crystal  symmetry  functional  result
CaZn₃Ga₄  P4/mmm  ML-DFT (r2SCAN)  plasma frequency ωp 6.51 eV
Pd₆Cu₃Zn  Cm  ML-DFT (r2SCAN)  plasma frequency ωp 4.28 eV
Sr₂Ni₉Ga  Cmmm  ML-DFT (r2SCAN)  r2SCAN plasma frequency 3.14 eV
LiScP  P6̄2m  ML-DFT (r2SCAN)  plasma frequency ωp 2.17 eV